Compound  Space group  Functional  Total (electronic + ionic) dielectric constant
Ho4Hf3Pt3S24  Pmmn, orthorhombic  ML-r²SCAN and r²SCAN+rVV10  12